Estimated by a model fitted to DFT

| Compound | Symmetry | System | Method | Remark | Result |
|---|---|---|---|---|---|
| 4H-SiC | - | C occupying one Si site as a nearest neighbour of the F_Si substitutional defect | ML-HSE06 | - | binding energy of the complex formed via C_Si(0) + F_Si(-1) → C_Si–F_Si(-1) 0.99 eV |
| monoclinic HfO2 | P21/c | Na on Hf's site next to Y on Hf's site | ML-HSE06 | - | binding energy (positive if they attract) (Na_Hf(+1) + Y_Hf(0) → Na_Hf–Y_Hf(+1)) 0.65 eV |
| wurtzite GaN | - | Y atom occupying a Ga site beside Cu replacing a Ga atom | surrogate HSE06 | - | binding energy (positive if they attract) (Cu_Ga(-1) + Y_Ga(0) → Cu_Ga–Y_Ga(-1)) 0.16 eV |
| monoclinic ZrO2 | P21/c | N interstitial and the N-on-O substitution side by side | ML-estimated HSE06 | - | binding energy in the neutral charge state 2.35 eV |
| silicon | - | Cd_Si-V_Si pair with charge -1 | estimated HSE06 | - | migration enthalpy 1.74 eV |
| theta-Al2O3 | - | sulfur replacing an oxygen atom paired with silicon substituting for oxygen | surrogate HSE06 | shallow levels aren't counted | E_C − ε(0/-1) 2.12 eV |
| HfZrO4 | Pc | substitutional Te on the O site with substitutional Si on the Zr site as its nearest neighbour, an ordered alloy | ML-predicted HSE06 | shallow levels aren't counted | +2/0 thermodynamic level (from VBM) 2.15 eV |